Approximate values from a learned model (not calculations)

ML-DFT (r2SCAN) run on Nb2CdBa3Te9 in P1 (remark: without LO-TO splitting) finished: top optical phonon = 236 cm-1
ML-DFT (r2SCAN) run on InScN2 in Pm finished: estimated band gap = 1.54 eV
ML-hybrid DFT (HSE06) run on AlInAs2 in P-4m2, Y incorporated on the In sublattice (remark: further charges may be stable) finished: transition level above valence band (0/-1) = 1.90 eV
ML-r²SCAN+U+rVV10 run on InGe2MnCl8 in P2/m finished: hole mass = 1.69 m_e
ML-DFT (r2SCAN) run on TlCa3N in Pm-3m finished: phonon-limited resistivity at 300 K = 37.6 μΩ cm
ML-DFT (r2SCAN) run on Al2SrGeO6 in P2_1/c finished: mean electron mass = 0.45 m_e
ML-DFT (r2SCAN) run on SnZn15Te16 in I-43m (remark: without LO-TO splitting) finished: top optical phonon = 188 cm-1
ML-r²SCAN+rVV10 run on amorphous Si-C-H-O (22 at.% C, 15 at.% H and 5 at.% O, balance Si, 2.242 g/cc) (remark: a learned potential made the glass) finished: Young's modulus = 116 GPa
ML-DFT (r2SCAN) run on CoPdPt2 in R-3m finished: plasma frequency = 6.86 eV
ML-DFT (r2SCAN) run on In8W7As15Te7 in R3 finished: bulk modulus = 43.9 GPa
ML-DFT (r2SCAN) run on (102)-oriented C6H8BrN3O2 surface in P2_1/c finished: ionization energy = 5.83 eV
ML-DFT (r2SCAN) run on AcLa2BC2N in P1 (remark: without LO-TO splitting) finished: top optical phonon = 1334 cm-1